Surrogate-model predictions

formula; space group; case; method; remark; thermodynamic charge transition level (-1/-2) from the valence band [eV]
monoclinic HfO2; P21/c; interstitial Hf immediately neighbouring one La atom in place of a host Hf atom; ML-predicted HSE06; shallow levels aren't counted; 5.46